README: all listed values are machine-learned estimates of what the stated method would give and should not be cited as calculations or measurements. Some random noise has been added.

Estimated work of separation (relaxed separated slabs minus the joined interface, per unit area, with the impurity on its preferred side) for TiAl(101) bonded to polar orthorhombic hafnia-type HfO2(210) with 11.4 atoms of Mn per square nanometre in between (remark: this method failed a lab check: a work of adhesion's change between two substrates) (ML-predicted r2SCAN+rVV10): about 2.1 J/m².
This section concerns monoclinic ZrO2 with the Ru-on-Zr substitution sitting right next to H occupying one O site (remark: all defects neutral), whose defect-pair binding energy in ML-predicted HSE06 is 1.0 eV.
Our ML-predicted HSE06 estimate of the pair binding energy (neutral charge states, negative if unbound) for a pair of adjacent defects in InP comprising Cu substituting for In and a single Sb atom replacing In is about 1.84 eV.
When an extra N atom between lattice sites sitting between the amorphous Ti0.8Zr0.2O2 film and the Ge(001) surface (remark: an idealized interface; a learned potential made the glass) is treated with ML-predicted r2SCAN, the segregation energy (dopant energy at the best interface site minus that inside the semiconductor) is about -2.5 eV.
The ML-predicted r2SCAN prediction for the interface segregation energy (referenced to the dopant inside the semiconductor, negative if the best interface site attracts it) of Te on the Si sublattice placed at the LaB6 (relaxed from COD 2104747)-on-Si(001) interface (remark: an idealized interface) is about -2.79 eV.
In ML-predicted HSE06, the pairing energy (isolated neutral defects minus neutral pair, positive if bound) associated with a single Cr atom replacing Si next to substitutional N on the Si site in Si (Fd-3m) is 2.3 eV.
ML-predicted HSE06 binding energy (neutral pair relative to its separate neutral parts, positive if bound) for Y2O3 (Ia-3) with Mg occupying one Y site sitting right next to an interstitial Ru atom: about 5.17 eV.
Question: For Cu(001) deposited over a sheet density of 2.9e14 F atoms per cm² on N-ended TaN(0001) (tungsten carbide structure) (remark: this method has passed no lab check, and failed one on pairs that react), what is the relaxed work of separation (impurity left on the energetically preferred surface) in ML-predicted r2SCAN+rVV10? Answer: 2.0 J/m2.
The ML-predicted r2SCAN result for the segregation energy per dopant atom of the Ni_i defect at the boundary between Si(001) and a film of PdGe (remark: an idealized interface) is -1.1 eV.
In the ML-predicted HSE06 description of In on the Ti sublattice and Br occupying one O site side by side in anatase TiO2, the pair binding energy (neutral charge states, negative if unbound) is about 3.6 eV.
ML-predicted HSE06 binding energy (drop in energy from two distant neutral defects to one neutral pair) for the nearest-neighbour pair of substitutional Hf on the Si site and the In-on-Si substitution in Si: 1.2 eV.
The table lists the ML-predicted HSE06 pair binding energy (neutral charge states, negative if unbound) for vanadium on the Ge sublattice in the first coordination shell of a substitutional Sb atom in Ge as 1.3 eV.
For ThO2(111) (fluorite structure) covered first with B at 13.9 atoms per nm² and then with Rh(001) (remark: this method failed a lab check: a work of adhesion's change between two substrates), we find the ML-predicted r2SCAN+rVV10 work of adhesion (energy per area to part the interface into relaxed surfaces, leaving the impurity where the energy is lower) to be 1.6 J/m2.
The binding energy (neutral pair relative to its separate neutral parts, positive if bound) for a single S atom replacing C and Mg at a site normally held by Si in adjacent positions in the 3C-SiC lattice, according to ML-predicted HSE06, is 3.7 eV.
